Surrogate-model predictions

| Formula | Symmetry | Case | Method | Remark | Result |
|---|---|---|---|---|---|
| 4H-SiC | P63mc | Br on C's site next to interstitial C | ML-estimated HSE06 | shallow levels aren't counted | transition level above valence band (0/-1) 2.72 eV |
| zinc-blende GaAs | - | F on As's site next to interstitial H | ML-HSE06 | shallow levels aren't counted | +1/-1 level, VBM-referenced 1.13 eV |
| HfZrO4 | Pc | Be_i-Hf_i complex, an ordered alloy | surrogate HSE06 | shallow levels aren't counted | ε(+4/+2) above the valence band maximum 3.85 eV |
| monoclinic HfO2 | - | Ti in place of one Hf atom beside Ta replacing a Hf atom | ML-estimated HSE06 | shallow levels aren't counted | transition level for +2/+1 relative to the VBM 0.11 eV |
| zinc-blende AlAs | F-43m | Sn occupying one Al site next to a single Ge atom replacing Al | ML-estimated HSE06 | shallow levels aren't counted | +1/0 ionization level above the VBM 2.07 eV |
| diamond cubic Si | Fd-3m | interstitial Li next to interstitial vanadium (V, which isn't a vacancy) | surrogate hybrid DFT (HSE06) | shallow levels aren't counted | (2+/+) CTL above the VBM 0.53 eV |
| theta-Al2O3 | C2/m | Ni occupying one Al site as a nearest neighbour of the H interstitial | ML-predicted HSE06 | shallow levels aren't counted | location of ε(0/-2) above the valence band edge 4.98 eV |
| wurtzite AlN | - | strontium in place of one aluminum atom paired with an extra, interstitial nitrogen atom | ML-predicted HSE06 | shallow levels aren't counted | 0/-1 ionization level above the VBM 2.79 eV |
| germanium | - | vacancy left by a missing Ge atom adjacent to Mg at a site normally held by Ge | ML-HSE06 | shallow levels aren't counted | transition level for -2/-3 relative to the VBM 0.62 eV |
| cubic BN | - | interstitial F next to interstitial H | ML-estimated HSE06 | shallow levels aren't counted | thermodynamic charge transition level (0/-2) from the valence band 5.18 eV |
| diamond | - | Be-on-C substitution paired with a single Ru atom replacing C at nearest-neighbour distance | ML-estimated HSE06 | shallow levels aren't counted | transition level above valence band (0/-1) 3.94 eV |
| hexagonal GeO2 | - | Ca at a site normally held by Ge immediately neighbouring the Br-on-O substitution | surrogate HSE06 | shallow levels aren't counted | ε(+1/0) referenced to the valence band edge 2.04 eV |
| quartz (SiO2) | P3221 | one O atom in an interstitial position paired with an interstitial F atom at nearest-neighbour distance | ML-estimated HSE06 | shallow levels aren't counted | -1/-3 level, VBM-referenced 5.3 eV |
| beta-Ga2O3 | C2/m | carbon atom occupying a gallium site paired with hafnium substituting for gallium | estimated HSE06 | shallow levels aren't counted | +2/0 ionization level above the VBM 4.02 eV |
| monoclinic ZrO2 | - | complex of scandium substituting for zirconium and a beryllium interstitial | estimated HSE06 | shallow levels aren't counted | transition level above valence band (+1/-1) 4.55 eV |
| zinc-blende GaP | - | Na on Ga's site next to interstitial F | surrogate HSE06 | shallow levels aren't counted | +1/0 thermodynamic level (from VBM) 0.12 eV |